Machine-learning estimates, not calculations

Formula	Theory	Remark	Work of separation [J/m²]
La(001)/C(0001) (graphite type) stack	ML-predicted r²SCAN+rVV10	this method failed its lab check	0.88
Pbam Y4C5(010)/Pnma CaH2(100) interface	ML-predicted r²SCAN+rVV10	this method failed a lab check: work of separation	1.89
Nb(110) on BN(110) (zinc blende structure)	ML-predicted r²SCAN+rVV10	this method failed its lab check	2.74
P4/mbm KAlF4(001)/P63/mmc LiNbO2(0001) interface	ML-predicted r²SCAN+rVV10	-	1.08
I4/mcm Ta2B(001)/Cmcm V2B3(010) interface	ML-predicted r²SCAN+rVV10	-	6.22
C2/m Hf2Te(100)/P-3m1 Cs2PtC2(11-20) interface	ML-predicted r²SCAN+rVV10	this method failed a lab check: work of separation	1.38
P-3m1 Sm2O2S(0001)/Fm-3m LuN(100) interface	ML-predicted r²SCAN+rVV10	-	1.27
Fd-3m MgAl2O4(110)/P-4m2 CdZnTe2(100) [zincblende (110)] interface	ML-predicted r²SCAN+rVV10	-	0.47
P63/m Ti3Se4(10-10)/Cmcm Al2TiO5(010) interface	ML-predicted r²SCAN+rVV10	this method failed a lab check: work of separation	1.35
Pm-3m YB6(111) on Pm-3m TbZn(110)	ML-predicted r²SCAN+rVV10	-	2.19
Ni(111)/lithiophosphate-structured Li3PO4(010) stack	ML-predicted r²SCAN+rVV10	this method failed a lab check: a work of adhesion's change between two substrates	0.76
Pnma GaO2H(100) on Fm-3m PbTe(100)	ML-predicted r²SCAN+rVV10	-	0.42
Pnma GaO2H(100) on R3m GeTe(11-20)	ML-predicted r²SCAN+rVV10	-	0.43
Fm-3m ScSb(100) on Fm-3m VH2(110)	ML-predicted r²SCAN+rVV10	-	1.73
P63/mcm Ta5N6(0001) on R-3c Ti2O3(0001)	ML-predicted r²SCAN+rVV10	-	4.73
P63/mmc Os(10-10)/P4/mmm TiAlN2(110) [rock salt (100)] interface	ML-predicted r²SCAN+rVV10	-	3.09
Fddd TiSi2(111)/C2/m Y2Si2O7(010) interface	ML-predicted r²SCAN+rVV10	this method failed a lab check: work of separation	1.31
Rh(111)/Ti-terminated 211 MAX-structured Ti2GaC(0001) stack	ML-predicted r²SCAN+rVV10	this method has passed no lab check, and failed one on pairs that react	6.03
I-4 Ni3P(100)/P4/nmm Bi2OS2(001) interface	ML-predicted r²SCAN+rVV10	this method failed a lab check: work of separation	1.41
Fdd2 Ba3P4(010)/Fm-3m NaCl(100) interface	ML-predicted r²SCAN+rVV10	-	0.29
R-3m PtCoO2(0001)/Fm-3m BaTe(100) interface	ML-predicted r²SCAN+rVV10	this method failed a lab check: work of separation	2.37
P21/m Bi2In4S9(100)/R-3m NaErS2(10-14) interface	ML-predicted r²SCAN+rVV10	-	0.5
Pm-3m HoHg(110)/P6/mmm LaGa2(10-11) interface	ML-predicted r²SCAN+rVV10	-	1.95
Cmcm ZrSi(010)/P42/mnm TaO2(100) interface	ML-predicted r²SCAN+rVV10	-	1.45